Estimates for ideal, clean interfaces

At the ML-estimated r2SCAN+rVV10 level, SrS2(001) with a Li2Se(110) overlayer shows an interfacial work of separation of 0.71 J/m^2.
At the ML-estimated r2SCAN+rVV10 level, I41md NbAs(001) on I4/mmm In(001) shows an interfacial work of separation of 2.76 J/m^2.
At the ML-estimated r2SCAN+rVV10 level, TaGe2(0001) with a Zr3AlN(001) overlayer shows an interfacial work of separation of 3.29 J/m^2.
According to ML-estimated r2SCAN+rVV10, Pm-3m SmRh(110) on I-42d AgInSe2(110) (remark: this method failed a lab check: work of separation) has an interfacial work of separation of 1.68 J/m^2.
According to ML-estimated r2SCAN+rVV10, V(110) in contact with TaB(111) (remark: this method has passed no lab check, and failed one on pairs that react) has an interfacial work of separation of 5.21 J/m^2.
According to ML-estimated r2SCAN+rVV10, W5Si3(110) with a Pt(111) overlayer has an interfacial work of separation of 5.17 J/m^2.
According to ML-estimated r2SCAN+rVV10, KCuO2(010) with a Nb2AlC(0001) overlayer (remark: this method failed a lab check: work of separation) has an interfacial work of separation of 0.4 J/m^2.
According to ML-estimated r2SCAN+rVV10, I41/amd Sn(110) on Pnnm PtGe2(101) has an interfacial work of separation of 1.64 J/m^2.